| formula | symmetry | case | theory | remark | result |
|---|---|---|---|---|---|
| amorphous silicon boron calcium oxynitride (B/(Si+B+Ca) = 0.22, Ca/(Si+B+Ca) = 0.09, N/(N+O) = 0.38) | - | - | ML-r²SCAN with HSE06's shift | a learned potential made the glass; this method failed a lab check | estimated Tauc gap 5.32 eV |
| intermetallic ErV3Ga17Ni7 | No. 160 | (11-23) slab | ML-r2SCAN | - | surface energy σ 1.48 J m-2 |
| Ga3Mg3S5Te2 | No. 38 | - | ML-r²SCAN+rVV10 | - | modulus of elasticity in shear 18.3 GPa |
| KTl5In6Se12 | P4/nbm | In vacancy, in the growth that favours it most | ML-r²SCAN+rVV10 with HSE06 band edges | further charges may be stable | defect formation enthalpy with the Fermi energy at midgap 0.89 eV |
| a-Ga0.43Si0.32P0.25O1.91 | - | - | ML-r²SCAN+rVV10 | a learned potential made the glass | Young's modulus E 61 GPa |
| intermetallic YPt2Pd9 | No. 123 | - | ML-r2SCAN | - | K0 176 GPa |
| intermetallic Cu2Pt | No. 62 | (201) slab | ML-PBEsol | - | surface energy σ 1.84 J m-2 |
| C8H7N3O3 | No. 9 | - | ML-HSE06 | - | estimated E_gap 3.08 eV |
| Sn(100) (I4_1/amd)/MoO2(100) (P4_2/mnm) | - | - | ML-r²SCAN+rVV10 | this method failed a lab check | work of separation (WoS) 0.69 J m-2 |
| Mo0.76P0.24 metallic glass | - | - | ML-r2SCAN | a learned potential made the glass | mass density 8.82 g/cm³ |
| ruthenium titanium oxide (Ru2Ti3O10) | No. 136 | neutral V_O defect, O-rich limit | ML-r2SCAN | - | formation enthalpy 3.49 eV |
| CaSn4Te5 | Immm | - | ML-r²SCAN+rVV10 | - | hole effective mass 0.120 m0 |